Estimates, from a fitted model

Table. ML-estimated bandgap [electron-volts].
Ba₀.₉₁Nb₂Sn₀.₀₉O₆ 3.42
Lu₀.₀₄Sm₁.₉₆O₃ 4.89
BaZn₃Se₄ 2.68
CsCuZr0.98P0.02S3 1.42
Li₃GaAs₂ 1.48
In₁.₀₃Sc₀.₉₇Se₃ 1.48
CsSi₂N₃ (Cmc2₁, no. 36) 4.99
NaTaTe₃ 0.29
VS₀.₀₇Se₀.₉₃ (Pnma, no. 62) 0.48
Rb₂Cr₄NiH₄O₁₆ 1.88
CaTb₂Fe₂O₇ 2.02
LiGaAg3S4 2.34
TbV₂Bi₀.₉₂Al₀.₀₈O₈ 2.62
Rb₂NaSbCl₆ 3.06
Ta₂InSbO₈ 3.57
Cs₂RbSbBr₆ 2.51
As₀.₈P₀.₂ 0.36
SmInS3 1.65
YCdSeO 2.29
K₁.₅Na₀.₅Cr₂O₇ 2.28
Ga2Bi2Se3O9 3.26
YbAgTe2 0.87
Ca₁₂Cu₅Sn₂P₆S₁₀ 1.54
GdBe₂B₁.₇Fe₃.₃O₁₁ 2.35